# Values estimated by a neural network for possibly hypothetical materials (not calculations)

ML-B3LYP gives TlGaS2 (I-42d) a static dielectric constant of 21.8.

ML-r2SCAN gives SbPS4 (P2_1/c) a static dielectric constant of 20.6.

ML-r2SCAN predicts that CdGa4P4Se (R3m) has a static dielectric constant of 11.3.

ML-r²SCAN+rVV10 and HSE06 gives K2CeS3 (C2/m) a static dielectric constant of 11.7.

ML-r²SCAN and r²SCAN+rVV10 predicts that MoOF4 (P2_1/c) has a static dielectric constant of 4.67.

ML-HSE06+D3 gives LiAlTe2 (I-42d) a static dielectric constant of 7.6.

ML-r2SCAN gives LiAlSn2F12 (R-3) a static dielectric constant of 5.41.

ML-r²SCAN+U and HSE06 predicts that MnAlGaF6 (P312) has a static dielectric constant of 12.9.

ML-r²SCAN+U and HSE06 gives SF3 (Pm-3m) a static dielectric constant of 6.7.

ML-r2SCAN predicts that Sr9SmNbGe3O22 (Pmmn) has a static dielectric constant of 19.2.

ML-r²SCAN+U and HSE06 gives BaFe2(PO4)2 (P1) a static dielectric constant of 10.1.

ML-r2SCAN gives AgAuAl2O4 (C2) a static dielectric constant of 8.7.

ML-r2SCAN gives CuSrSiS4 (I-4) a static dielectric constant of 12.2.

ML-r2SCAN gives BaZnB2O5 (C2) a static dielectric constant of 7.9.

ML-r²SCAN+U and HSE06 predicts that NiMoO4 (Cmcm) has a static dielectric constant of 7.1.

ML-r²SCANh predicts that Sn3GeS4 (R3) has a static dielectric constant of 18.4.

ML-r2SCAN predicts that Zn5Si5Sb5As2P3 (I2_12_12_1) has a static dielectric constant of 14.1.

ML-r2SCAN gives NaNb2(PO4)3 (R-3) a static dielectric constant of 11.7.

ML-r²SCANh gives Ba2PuHfN4 (P4mm) a static dielectric constant of 28.4.

ML-HSEsol gives LiThAgP2 (P3m1) a static dielectric constant of 21.9.

ML-r2SCAN predicts that CdSbTe2Cl (Pnma) has a static dielectric constant of 38.2.

ML-r2SCAN predicts that MgGe2O5 (P2/c) has a static dielectric constant of 10.2.

ML-r2SCAN gives Tb2CuB8O16 (P21/c) a static dielectric constant of 7.5.

ML-PBE0 gives SrHfSiO5 (C2/c) a static dielectric constant of 19.1.